Predictions of a model fitted to DFT for real and hypothetical materials

orthorhombic NaBa2I3Br2 (Cmcm), (011) slab
functional: ML-DFT-r2SCAN
ionization potential: 6.55 eV

YCoF6 (C2), (10-1) surface
functional: ML-r²SCAN+U
ionization potential: 9.03 eV

orthorhombic Cs4Au2BiAs (Amm2), (013) slab
functional: ML-DFT-r2SCAN
ionization potential: 2.03 eV

tetragonal Ag2AlBTe4 (I-4), (100) slab
functional: ML-DFT-r2SCAN
ionization potential: 5.20 eV

orthorhombic SnGe2O6 (Pbcn), (221) slab
functional: ML-DFT-r2SCAN
ionization potential: 7.71 eV

trigonal CaSb2O6 (calcium metaantimonate) (P-31m), (0001) slab
functional: ML-r²SCAN+rVV10
ionization potential: 5.76 eV

triclinic La7YNb24O72 (P1), (010) slab
functional: ML-DFT-r2SCAN
ionization potential: 6.96 eV

orthorhombic Ca2NF (calcium nitride fluoride) (Pnma), (110) slab
functional: ML-r²SCAN+rVV10
ionization potential: 2.76 eV